Estimates, from a fitted model

# ML-estimated φ [electron volts]; ML-estimated Young's modulus E [gigapascals]; ML-estimated melting temperature [kelvin]; ML-estimated bulk modulus B [GPa]; ML-estimated room-temperature thermal conductivity [W/mK]
Ba₃Li₄Si₄ is 2.43 54 1208 34 1.61
AgBa₃Cu₄F₁₅ is 5.66 64 1056 56 1.15
BaNi (space group P6₃/mmc, No. 194) is 2.31 31.7 1009 31 3.88
W₀.₉Mo₀.₁Te₂ is 4.80 52 1402 35 6.2
Sm₀.₀₄Y₀.₉₆ is 3.10 61 1645 41 11.4
Se2N is 4.82 21.2 427 14 2.39
La₀.₅Yb₀.₅B₆ is 2.84 269 2723 170 30.8
As₄Nd₂O₁₃ is 5.63 154 1476 130 4.73
ScGaO₁.₅S₁.₅ is 4.84 112 1596 90 4.79
As₀.₇₅P₀.₂₅ is 4.50 60 833 34 5.8
Hg₃MgTe₄ is 4.98 35.9 970 39 0.96
V₀.₇₈Cu₀.₂₂ is 4.40 186 1524 170 11.3
Y₀.₄Pr₀.₆ is 3.01 42.8 1254 34 9.1
BeEr₂Te₄ is 4.67 53 1515 40 1.18
Ag₂Cl₆Te is 5.60 19.0 624 21 0.351
Sr₀.₇Ca₀.₃B₅.₈₇ is 2.93 248 2587 160 20.0
Ga4Cu9 is 4.55 143 941 130 80
AsFeK is 2.15 52 1170 35 4.98
TlBi₀.₅Sb₀.₅Te₂ (space group R-3m, No. 166) is 4.74 49.6 872 35 0.78
BaCdCl₄ is 4.73 29.1 940 29 0.80
P8Ba3S15 is 4.67 32.0 953 24 1.40
GeOs2 is 4.92 262 1897 290 8.6
Zr2N2O is 4.16 258 2609 210 8.7
Mg(BiTe2)2 (space group R-3m) is 5.00 50 961 36 1.00
Sb₈Zn₉ is 4.62 78 811 54 3.43
Zr₀.₆₈Sc₀.₃₂ is 3.66 88 1699 76 15.7
Ag₂C₄CaN₄S₄ is 5.08 20.3 581 16 1.09
As₂CsRu₂ (space group I4/mmm, No. 139) is 1.87 68 1493 45 8.0
H₆Pr is 4.03 68 700 41 2.84
CaAgSeF is 4.69 78 1407 64 1.41